| Formula | Symmetry | Theory | Estimated band gap [eV] |
|---|---|---|---|
| BiF₃ | No. 227 | ML-HSE06 | 6.28 |
| Pu₂Cs₃O₇ | No. 139 | ML-HSE06 | 1.63 |
| RuGa₂Mg₂S₅C₁₀ | No. 194 | ML-HSE06 | 1.75 |
| LiBaLaWO6 | Pc | ML-HSE06 | 4.70 |
| Ta₁₀MgBa₄O₃₀ | No. 44 | ML-HSE06 | 4.21 |
| K3Mg4F12 | Im-3m | ML-HSE06 | 0.00 |
| Ba2RuIrO6 | C2/m | ML-HSE06 | 1.03 |
| InCd₃Rb₂F₁₂ | No. 225 | ML-HSE06 | 0.00 |
| Rb2AgTlCl6 | I4/m | ML-HSE06 | 1.15 |
| Ba4TeSeI2 | P2/m | ML-HSE06 | 0.00 |
| Cs2Sn2O3 | R-3m | ML-HSE06 | 1.76 |
| SrLa2SnC | P4/mmm | ML-HSE06 | 0.00 |
| La2CuRuO6 | C2/m | ML-HSE06 | 1.63 |
| PuGdRb₂Cs₂Br₈ | No. 99 | ML-HSE06+D3 | 2.70 |
| Y2MnO4 | Cmc21 | ML-HSE06 | 3.16 |
| V₂AcCs₃O₈ | No. 164 | ML-HSE06 | 5.24 |